Properties predicted by machine learning (not simulated directly)

ML-r2SCAN+rVV10 run on amorphous Ge40As21Ag10Se29 (remark: a learned potential made the glass) finished: ΔE_form = 0.0 eV per atom
ML-r2SCAN+rVV10 run on non-crystalline titanium hafnium oxide (Ti0.67Hf0.33O2) (remark: a learned potential made the glass) finished: ΔE_form = -3.4 eV per atom
ML-r2SCAN run on a-WZn (atomic ratio W:Zn = 75:25) (remark: a learned potential made the glass) finished: ΔE_form = 0.4 eV per atom
ML-r2SCAN+rVV10 run on amorphous Si90Fe10 oxide (remark: a learned potential made the glass) finished: ΔE_form = -2.9 eV per atom
ML-r2SCAN+rVV10 run on non-crystalline zirconium bismuth oxide (Bi/(Zr+Bi) = 0.16) (remark: a learned potential made the glass) finished: ΔE_form = -3.3 eV per atom
ML-r2SCAN+rVV10 run on non-crystalline hafnium zirconium silicon oxide (Hf0.58Zr0.23Si0.19O2) (remark: a learned potential made the glass) finished: ΔE_form = -3.6 eV per atom
ML-r2SCAN+rVV10 run on amorphous Ge36As23Se41 (remark: a learned potential made the glass) finished: ΔE_form = -0.1 eV per atom
ML-r2SCAN+rVV10 run on non-crystalline titanium aluminum lanthanum oxide (Al/(Ti+Al+La) = 0.34, La/(Ti+Al+La) = 0.26) (remark: a learned potential made the glass) finished: ΔE_form = -3.4 eV per atom
ML-r2SCAN+rVV10 run on non-crystalline Ag–Sb–Te–S (10 at.% Ag, 35 at.% Sb, 16 at.% Te and 39 at.% S) (remark: a learned potential made the glass) finished: ΔE_form = -0.1 eV per atom
ML-r2SCAN+rVV10 run on non-crystalline SiAlLaON (18.6 at.% Si, 11.8 at.% Al, 7.6 at.% La, 53.3 at.% O and 8.7 at.% N) (remark: a learned potential made the glass) finished: ΔE_form = -2.9 eV per atom
ML-r2SCAN+rVV10 run on non-crystalline In–Ge–Se (9 at.% In, 44 at.% Ge and 47 at.% Se) (remark: a learned potential made the glass) finished: ΔE_form = -0.2 eV per atom
ML-r2SCAN+rVV10 run on non-crystalline Ag–Sb–Te–Se (13 at.% Ag, 18 at.% Sb, 58 at.% Te and 11 at.% Se) (remark: a learned potential made the glass) finished: ΔE_form = 0.0 eV per atom
ML-r2SCAN+rVV10 run on non-crystalline germanium hafnium oxide (Ge0.57Hf0.43O2) (remark: a learned potential made the glass) finished: ΔE_form = -2.5 eV per atom
ML-r2SCAN+rVV10 run on non-crystalline As–Sb–Te (4 at.% As, 9 at.% Sb and 87 at.% Te) (remark: a learned potential made the glass) finished: ΔE_form = 0.1 eV per atom
ML-r2SCAN+rVV10 run on non-crystalline Ta–Te–Se–S (32 at.% Ta, 22 at.% Te, 23 at.% Se and 23 at.% S) (remark: a learned potential made the glass) finished: ΔE_form = -0.7 eV per atom
ML-r2SCAN+rVV10 run on non-crystalline boron calcium oxide (Ca/(B+Ca) = 0.12) (remark: a learned potential made the glass) finished: ΔE_form = -2.7 eV per atom
ML-r2SCAN+rVV10 run on non-crystalline titanium silicon zinc oxide (Si/(Ti+Si+Zn) = 0.09, Zn/(Ti+Si+Zn) = 0.06) (remark: a learned potential made the glass) finished: ΔE_form = -3.2 eV per atom
ML-r2SCAN+rVV10 run on non-crystalline HfZrAlON (18.3 at.% Hf, 13.3 at.% Zr, 3.5 at.% Al, 57.8 at.% O and 7.1 at.% N) (remark: a learned potential made the glass) finished: ΔE_form = -3.4 eV per atom
ML-r2SCAN+rVV10 run on amorphous B72N28 at 2.865 g/cm³ (remark: a learned potential made the glass) finished: ΔE_form = -0.4 eV per atom
ML-r2SCAN+rVV10 run on non-crystalline B–C (26 at.% B and 74 at.% C, mass density 2.207 g cm⁻³) (remark: a learned potential made the glass) finished: ΔE_form = 0.5 eV per atom
ML-r2SCAN+rVV10 run on non-crystalline SiCaON (31.1 at.% Si, 6.4 at.% Ca, 50.7 at.% O and 11.9 at.% N) (remark: a learned potential made the glass) finished: ΔE_form = -2.6 eV per atom
ML-r2SCAN+rVV10 run on non-crystalline zirconium silicon lanthanum oxide (Si/(Zr+Si+La) = 0.34, La/(Zr+Si+La) = 0.3) (remark: a learned potential made the glass) finished: ΔE_form = -3.5 eV per atom
ML-r2SCAN+rVV10 run on non-crystalline HfLaON (28.5 at.% Hf, 14 at.% La, 16.1 at.% O and 41.4 at.% N) (remark: a learned potential made the glass) finished: ΔE_form = -2.3 eV per atom
ML-r2SCAN run on amorphous Co66Te34 (remark: a learned potential made the glass) finished: ΔE_form = 0.1 eV per atom
ML-r2SCAN run on a-W–P (78 at.% W and 22 at.% P) (remark: a learned potential made the glass) finished: ΔE_form = 0.2 eV per atom
ML-r2SCAN run on a-Ta–Al–Ni (73 at.% Ta, 19 at.% Al and 8 at.% Ni) (remark: a learned potential made the glass) finished: ΔE_form = 0.0 eV per atom
ML-r2SCAN+rVV10 run on non-crystalline Zn–C–N (34 at.% Zn, 48 at.% C and 18 at.% N, mass density 2.801 g cm⁻³) (remark: a learned potential made the glass) finished: ΔE_form = 0.2 eV per atom
ML-r2SCAN+rVV10 run on amorphous Si47Ca34Al19 oxynitride with 28% N (remark: a learned potential made the glass) finished: ΔE_form = -2.6 eV per atom
ML-r2SCAN+rVV10 run on non-crystalline gallium tin zinc oxide (Sn/(Ga+Sn+Zn) = 0.46, Zn/(Ga+Sn+Zn) = 0.08) (remark: a learned potential made the glass) finished: ΔE_form = -1.8 eV per atom
ML-r2SCAN+rVV10 run on non-crystalline hafnium barium zirconium oxide (Ba/(Hf+Ba+Zr) = 0.23, Zr/(Hf+Ba+Zr) = 0.08) (remark: a learned potential made the glass) finished: ΔE_form = -3.7 eV per atom
ML-r2SCAN+rVV10 run on non-crystalline aluminum silicon sodium oxide (Si/(Al+Si+Na) = 0.33, Na/(Al+Si+Na) = 0.28) (remark: a learned potential made the glass) finished: ΔE_form = -3.0 eV per atom
ML-r2SCAN+rVV10 run on non-crystalline tin zinc silicon oxide (Zn/(Sn+Zn+Si) = 0.24, Si/(Sn+Zn+Si) = 0.19) (remark: a learned potential made the glass) finished: ΔE_form = -1.9 eV per atom